Learned estimates of DFT results (not calculations)

[ML-r2SCAN] Fr4As9N3O4 [P4/nmm]: electron effective mass m* = 0.91 mₑ
[ML-r2SCAN+U+rVV10] CoO2 [P-3m1], at 300 K: monoisotopic lattice thermal conductivity = 160 W/mK